Surrogate-model predictions

According to ML-r²SCAN+rVV10, a hexagonal Ta3AlC2(0001)/cubic ZnSe(111)A junction (remark: this method failed a lab check: work of separation) has an ideal work of separation of 2 J m⁻².
At the ML-r²SCAN+rVV10 level, Ce(111) on Mo2C(110) (ζ-Fe2N structure) (remark: this method has passed no lab check, and failed one on pairs that react) shows an ideal work of separation of 3.99 J m⁻².
At the ML-r²SCAN+rVV10 level, a B2 HoHg(110)/cubic antiperovskite K3AuO(110) junction (remark: this method failed a lab check: work of separation) shows an ideal work of separation of 1.05 J m⁻².
According to ML-r²SCAN+rVV10, Fm-3m VN(100) on R-3m RbTbSe2(10-11) (remark: this method failed a lab check: work of separation) has an ideal work of separation of 0.43 J m⁻².
According to ML-r²SCAN+rVV10, Fm-3m YP(100) on P4/nmm SrTiN2(001) (remark: this method failed a lab check: work of separation) has an ideal work of separation of 1.43 J m⁻².
According to ML-r²SCAN+rVV10, a tetragonal YSi2(001)/full-Heusler Co2FeAl(110) junction has an ideal work of separation of 3.08 J m⁻².
At the ML-r²SCAN+rVV10 level, a CsCl-type HoMg(100)/cubic Rb2S(110) junction (remark: this method failed a lab check: work of separation) shows an ideal work of separation of 0.8 J m⁻².
At the ML-r²SCAN+rVV10 level, a fluorite-type DyH2(110)/monoclinic Pt5Se4(001) junction shows an ideal work of separation of 2.01 J m⁻².
According to ML-r²SCAN+rVV10, an orthorhombic IrGe(001)/orthorhombic Ge2ON2(110) junction (remark: this method failed a lab check: work of separation) has an ideal work of separation of 2.25 J m⁻².
At the ML-r²SCAN+rVV10 level, a Cu3Au-type HfIr3(100)/tetragonal W2B(001) junction shows an ideal work of separation of 7.44 J m⁻².
According to ML-r²SCAN+rVV10, FeSi-type RhSi(110) covered by Pd(111) (remark: this method has passed no lab check, and failed one on pairs that react) has an ideal work of separation of 3.82 J m⁻².
At the ML-r²SCAN+rVV10 level, a hexagonal LaCu2(10-11)/trigonal Cs2PtC2(10-10) junction (remark: this method failed a lab check: work of separation) shows an ideal work of separation of 0.36 J m⁻².
According to ML-r²SCAN+rVV10, a tetragonal InBi(001)/trigonal SrZn2P2(0001) junction (remark: this method failed a lab check: work of separation) has an ideal work of separation of 0.51 J m⁻².
At the ML-r²SCAN+rVV10 level, a hexagonal HfB2(0001)/hexagonal NbAu2(10-11) junction shows an ideal work of separation of 4.64 J m⁻².
At the ML-r²SCAN+rVV10 level, a monoclinic BaTi2O5(001)/tetragonal Bi2O2Se(103) junction shows an ideal work of separation of 0.52 J m⁻².
At the ML-r²SCAN+rVV10 level, an orthorhombic perovskite BaTiO3(100)/trirutile MgSb2O6(001) junction shows an ideal work of separation of 2.05 J m⁻².
At the ML-r²SCAN+rVV10 level, Ti(0001) on TiO2(101) (anatase structure) (remark: this method failed a lab check: a work of adhesion's change between two substrates) shows an ideal work of separation of 3.26 J m⁻².
According to ML-r²SCAN+rVV10, a fcc Cu(111)/tetragonal Ta2Ni(101) junction has an ideal work of separation of 4.06 J m⁻².
At the ML-r²SCAN+rVV10 level, a cubic Li2S(111)/zircon-type YVO4(100) junction shows an ideal work of separation of 0.51 J m⁻².
At the ML-r²SCAN+rVV10 level, P3121 IrGe4(0001) on P63/mmc NiSb(10-10) shows an ideal work of separation of 1.66 J m⁻².
According to ML-r²SCAN+rVV10, a monoclinic NbSe3(001)/cubic FeNi3(110) junction has an ideal work of separation of 2.51 J m⁻².
According to ML-r²SCAN+rVV10, Im-3m Cs(110) on Pm-3m NbIr3(100) has an ideal work of separation of 1.36 J m⁻².
According to ML-r²SCAN+rVV10, a hexagonal LaGa2(0001)/rhombohedral YI3(0001) junction (remark: this method failed a lab check: work of separation) has an ideal work of separation of 0.97 J m⁻².
According to ML-r²SCAN+rVV10, a B1 LiF(100)/γ-Mg2GeO4(110) junction has an ideal work of separation of 0.58 J m⁻².
At the ML-r²SCAN+rVV10 level, a tetragonal Ba2PbO4(112)/monoclinic Nb2O5(001) junction shows an ideal work of separation of 1.59 J m⁻².
According to ML-r²SCAN+rVV10, a tetragonal TaO2(100)/polar orthorhombic ZrO2(100) junction (remark: this method failed a lab check: work of separation) has an ideal work of separation of 1.98 J m⁻².
According to ML-r²SCAN+rVV10, a rhombohedral Ti8C5(01-12)/trigonal TiS2(0001) junction (remark: this method failed a lab check: work of separation) has an ideal work of separation of 1.98 J m⁻².
According to ML-r²SCAN+rVV10, a cubic Mo3Si(100)/hexagonal close-packed Os(0001) junction has an ideal work of separation of 5.02 J m⁻².
At the ML-r²SCAN+rVV10 level, a tetragonal MgH2(100)/orthorhombic ThSe2(101) junction shows an ideal work of separation of 0.74 J m⁻².
According to ML-r²SCAN+rVV10, a cubic NbN(100)/hexagonal Ti2InN(0001) junction has an ideal work of separation of 3.71 J m⁻².
At the ML-r²SCAN+rVV10 level, a cubic Laves phase ScNi2(111)/orthorhombic perovskite SrNbO3(010) junction shows an ideal work of separation of 2.69 J m⁻².
According to ML-r²SCAN+rVV10, a tetragonal TiAl(101)/layered hexagonal MgMoN2(0001) junction (remark: this method failed a lab check: work of separation) has an ideal work of separation of 2.16 J m⁻².